{"compound": "R-3m Y2C(0001) contact on F-43m AlAs(110)", "method": "ML-r2SCAN+rVV10 with HSE06 band edges", "remark": "this method failed a lab check", "n-type SBH [eV]": 0.62}
{"compound": "amorphous SiO2/HfO2 with an oxide layer of 50% P and 50% V, at 3.6×10¹⁴ cations/cm²", "method": "ML-r²SCAN", "remark": "a learned potential made the glass; this method failed a lab check; the HfO2 is largely crystalline", "V_th shift [V]": -0.387}
{"compound": "YPt3Ga2 intermetallic", "space_group": "#191", "system": "neutral vacancy on the Ga sublattice, Ga-rich conditions", "method": "ML-r²SCAN", "formation enthalpy [eV]": 1.22}
{"compound": "BaP8", "space_group": "P-1", "system": "Ga on P's site, in the growth that favours it most", "method": "ML-r2SCAN with HSE06 band edges", "remark": "further charges may be stable", "E_form (E_F at midgap) [eV]": 1.01}